Calculated results with some random noise added

compound, space group, system, method, remark, result
InGaZnO4, P2/m, "Li on Zn's site next to interstitial H, an ordered alloy", approximate HSE06, -, thermodynamic charge transition level (+1/0) from the valence band 0.04 eV
monoclinic ZrO2, -, Cl atom occupying an O site next to Sc replacing a Zr atom, approximate HSE06, -, "energy lowering upon pairing, Cl_O(0) + Sc_Zr(-1) → Cl_O–Sc_Zr(-1) 0.37 eV"
Si-I, -, Al_Si-Pt_Si pair, approximate HSE06, -, (+1/0) level measured from the valence band maximum 0.81 eV
TiSi2, Fddd, "In substituting Ti and migrating via a Ti vacancy, C54", approximate r2SCAN, -, activation energy for migration (along [1 0 1]) 4.09 eV
zinc-blende InP, F-43m, interstitial H atom in the first coordination shell of Sn substituting for In, approximate HSE06, -, charge transition level (+2/0) below the conduction band minimum 0.85 eV
wurtzite GaN, -, complex of substitutional Mn on the Ga sublattice and substitutional Si on the Ga sublattice, approximate HSE06, -, Fermi-level-dependent binding energy at the valence band's top -0.57 eV
polar orthorhombic HfO2, -, H interstitial directly beside a vacancy left by a missing Hf atom, approximate HSE06, v_Hf(-4) may not be converged; v_Hf can rearrange into a lower defect, pair binding energy at total charge -3 2.96 eV
α-quartz SiO2, -, nearest-neighbour configuration of a single C atom replacing Si and interstitial Na, approximate HSE06, C_Si–Na_i can rearrange into a lower defect, +2/+1 ionization level above the VBM 0.42 eV
hexagonal La2O3, -, nearest-neighbour configuration of substitutional Sr on the La site and an empty O lattice site, approximate HSE06, -, binding energy with the Fermi level at mid-gap 0.21 eV
h-BN, -, Al_B-Mg_B pair, approximate HSE06, Al_B–Mg_B(0) has rearranged away from the named sites; Al_B–Mg_B(-1) is lower with its parts further apart, 0/-1 charge-state transition energy above the VBM 1.41 eV
zircon (ZrSiO4), -, complex of a vacant Zr site and the P_Si substitutional defect at nearest-neighbour separation, approximate HSE06, P_Si–v_Zr can rearrange into a lower defect, binding energy (attraction positive) for P_Si(+1) + v_Zr(-2) → P_Si–v_Zr(-1) 1.05 eV
β-Ga2O3, -, "Ca substituting Ga and migrating via a Ga vacancy, q = -4", approximate r2SCAN, "The guest and the vacancy have formal charges of one sign, so they may repel, and be kept together only by the definition; In r2SCAN a form with the empty site further from the guest, or the host further rearranged, lies up to 0.5 eV below the lowest compact form; The r2SCAN search in 90 sites also met a path whose top is at only about 1.8 eV", activation energy for migration (along [0 1 0]) 2.42 eV
4H-SiC, -, single Sc atom replacing Si and one Be atom in place of a host Si atom side by side, approximate HSE06, Be_Si–Sc_Si can rearrange into a lower defect, transition level for 0/-1 relative to the VBM 0.22 eV
HfZrO4, Pc, "W on Hf's site next to a vacancy of Zr, an ordered alloy", approximate HSE06, v_Zr can rearrange into a lower defect; a level of W_Hf–v_Zr may be missing, defect-pair binding energy for W_Hf(+1) + v_Zr(-4) → W_Hf–v_Zr(-3) 1.63 eV
fluorite CaF2, -, O on F's site next to interstitial F, approximate HSE06, O_F–F_i(+2) has rearranged away from the named sites; the host may rearrange around O_F(+2); the host may rearrange around F_i(+1), Fermi-level-dependent binding energy at the host's own trapped hole's level 0.79 eV
wurtzite AlN, -, nearest-neighbor pair of Zr on the Al site and a Sc_Al substitution, approximate HSE06, -, binding energy (positive if they attract) (Fermi level at the valence band's top) -0.21 eV
LiTaO3, -, "Si_int, q = +2, rhombohedral", approximate r2SCAN, -, hopping barrier for long-range diffusion (in all three dimensions) 3.04 eV
bixbyite Y2O3, -, one Si atom in place of a host Y atom in the first coordination shell of an empty O lattice site, approximate HSE06, -, position of the +2/+1 level above the VBM 4.64 eV
SnO2, -, "+1 state of Cl on interstitial sites, rutile", approximate r2SCAN, -, migration enthalpy (along [0 0 1]) 0.57 eV
2H-MoS2, P63/mmc, W at a site normally held by Mo in the first coordination shell of N substituting for S, approximate HSE06, -, binding energy for E_F pinned at mid-gap 0.18 eV
Ir, Fm-3m, "Ru_Ir–V_Ir pair, fcc", approximate r2SCAN, -, migration energy (in all three dimensions) 3.08 eV
β-Si3N4, -, Al atom occupying a Si site paired with B on the Si site, approximate HSE06, the host may rearrange around Al_Si–B_Si(+1), thermodynamic +1/0 level above the valence band -0.04 eV
wurtzite ZnO, -, Cu on Zn's site next to Li on Zn's site, approximate HSE06, Li_Zn probably holds its hole too weakly here, binding energy for Cu_Zn(+1) + Li_Zn(-1) → Cu_Zn–Li_Zn(0) 0.42 eV
C, Fd-3m, S substituting for C adjacent to one P atom in place of a host C atom, approximate HSE06, -, binding energy (positive if they attract) (between neutral defects) 0.4 eV
zinc-blende SiGe, F-43m, "As-on-Si substitution directly beside an empty Si lattice site, an ordered alloy", approximate HSE06, As_Si–v_Si(+1) can rearrange into a lower defect; As_Si–v_Si(0) can rearrange into a lower defect, ε(+1/0) − E_V 0.26 eV
bixbyite In2O3, -, Si_In-H_i pair, approximate HSE06, -, reaction energy gain for Si_In(+1) + H_i(+1) → Si_In–H_i(+2) 0.84 eV
TiO2, P42/mnm, "substitutional Sc on the Ti sublattice diffusing with a Ti vacancy in charge state -5, rutile", approximate HSE06, "The guest and the vacancy have formal charges of one sign, so they may repel, and be kept together only by the definition", migration enthalpy (in all three dimensions) 1.85 eV
ZB GaAs, -, complex of carbon substituting for arsenic and a hydrogen interstitial, approximate HSE06, -, "binding energy, neutral complex from neutral partners 2.93 eV"
orthorhombic Si2N2O, -, complex of substitutional B on the Si sublattice and F replacing an O atom, approximate HSE06, the host may rearrange around F_O(0), binding energy of the neutral pair 6.27 eV
alpha-Al2O3, R-3c, 1NN complex of substitutional Hf on the Al site with Ga substituting for Al, approximate HSE06, -, stabilization energy of the pair in Ga_Al(0) + Hf_Al(-1) → Ga_Al–Hf_Al(-1) 2.22 eV
BeO, "P6_3mc, #186", "vanadium diffusing interstitially, wurtzite, +2 charge state, unpaired electrons: 3", approximate r2SCAN, -, migration barrier within the (0 0 1) plane 1.48 eV
diamond-cubic Ge, Fd-3m, C on the Ge sublattice immediately neighbouring Sb occupying one Ge site, approximate HSE06, -, neutral binding energy -0.42 eV